Task: estimate the ML-DFT (r2SCAN) result for a-HfO2 with a ScTi overlayer, with 7 O/nm² at the interface (remark: a learned potential made the glass).
Answer: work per unit area to separate the interface without relaxation 3.51 J m⁻²

Task: estimate the ML-r²SCAN+rVV10 result for hexagonal AlCa2Mg3N7Sn2 (space group P6_3mc).
Answer: enthalpy of formation -0.90 eV/atom

Q: What does ML-DFT (r2SCAN) give for amorphous Sc79Sn13Hf8 oxide (remark: a learned potential made the glass)?
A: The zero-frequency dielectric constant is 19.5.

Q: What does ML-DFT (r2SCAN) give for a solid solution of lithium in copper at a temperature of 900 K?
A: The free energy change per solute atom on segregation from the bulk to grain boundaries is -0.23 eV.

Task: estimate the ML-hybrid DFT (HSE06) result for monoclinic Bi2O5Se (space group C2/c).
Answer: estimated E_gap 3.81 eV

Task: estimate the ML-r²SCAN with HSE06's shift result for amorphous Al61Ti24Hf15 oxide (remark: a learned potential made the glass; this method failed a lab check).
Answer: estimated Tauc gap energy ET 4.37 eV

Task: estimate the ML-DFT (r2SCAN) result for tetragonal GaGePSc6Y3 (space group I4/mmm).
Answer: free-carrier plasma frequency 1.94 eV

Q: What does ML-HSE06+SOC give for the Al0.3125Ga0.6875As0.9375Sb0.0625/MgSe heterojunction, pseudomorphic on InAs0.5P0.5(001) (remark: this method failed a lab check)?
A: The valence-band offset (Al0.3125Ga0.6875As0.9375Sb0.0625 minus MgSe) is 1.94 eV.

Q: What does ML-DFT (r2SCAN) give for a neutral N vacancy (V_N) in hexagonal KMo2N12NbSi6 (space group P-62m) (N-rich conditions)?
A: The ΔEf is 4.34 eV.

Q: What does ML-r²SCAN with HSE06 band edges give for a Sc vacancy (V_Sc) in trigonal AlMgS5ScZn (space group P3m1) (under the most favorable growth conditions for the defect) (remark: further charges may be stable)?
A: The formation energy ΔEf with the Fermi level at the center of the bandgap is 2.37 eV.

Task: estimate the ML-r²SCAN with HSE06 band edges result for a S vacancy (V_S) in tetragonal S2Sn (space group I-42d) (under the most favorable growth conditions for the defect) (remark: further charges may be stable).
Answer: formation energy ΔEf with the Fermi level at the center of the bandgap 0.84 eV

Q: What does ML-DFT (r2SCAN) give for monoclinic Al3Au2CaCo4MnSc (space group Pm)?
A: The estimated E_gap is 0.00 eV.

Task: estimate the ML-r²SCAN+rVV10 result for amorphous 68.1Al2O3–31.9GeO2 (mol%) (remark: a learned potential made the glass).
Answer: ΔE_form -2.89 eV/atom

Q: What does ML-DFT (r2SCAN) give for amorphous B67Ta28Zr5 (remark: a learned potential made the glass; the modulus is about 15% above a fully relaxed glass's)?
A: The Young modulus is 282 GPa.

Task: estimate the ML-r²SCAN+rVV10 result for amorphous 48.5ZrO2–21.2Nb2O5–30.3HfO2 (mol%) (remark: a learned potential made the glass).
Answer: material density 6.07 g/cm3

Q: What does an ML model of the study of adsorption in HSE06 (starting from r²SCAN's structures) give for the (210) surface of Fe3Co4Al (space group P4/mbm)?
A: The energy of hydrogen adsorption with the Heyd–Scuseria–Ernzerhof (HSE06) functional is -0.78 eV.

Task: estimate the ML-DFT (r2SCAN) result for hexagonal B2Fe13Y3 (space group P6/mmm).
Answer: estimated E_gap 0.00 eV

Q: What does ML-r²SCAN with HSE06 band edges give for the interface between ScPd2Ga and InAlAs2(110) (remark: this method failed a lab check)?
A: The ΦBn is 0.38 eV.

Q: What does ML-DFT (r2SCAN) give for orthorhombic AgBiS3Si (space group P2_12_12_1)?
A: The valence-band hole effective mass is 1.61 m_0.

Q: What does ML-DFT (r2SCAN) give for AuSr on amorphous Al2O3 with 7 O/nm² between them (remark: a learned potential made the glass; this method failed a lab check)?
A: The metal gate effective work function is 3.87 eV.

Task: estimate the ML model of a dielectric-dependent hybrid+SOC result for β-Al1.5In0.25Ga0.25O3/β-Al1.25In0.25Ga0.5O3 on β-Al0.5Ga1.5O3(−201) (remark: this method failed a lab check).
Answer: valence-band offset (β-Al1.5In0.25Ga0.25O3 minus β-Al1.25In0.25Ga0.5O3) -0.06 eV

Task: estimate the ML-r²SCAN+rVV10 with HSE06 band edges result for Li on Hg's site in HgTe (space group F-43m) (remark: further charges may be stable).
Answer: (0/−1) defect level above the top of the valence band 0.02 eV

Task: estimate the ML-DFT (r2SCAN) result for the (110) surface of cubic AuGaPdSc (space group F-43m).
Answer: surface energy γ 1.18 J m⁻²

Task: estimate the ML-r²SCAN+rVV10 result for Sc5Ge3(0001) [P6_3/mcm] on ZnSnF6(01-12) [R-3], lattice match 2 (remark: this method failed a lab check).
Answer: work of separation (WoS) 4.29 J m⁻²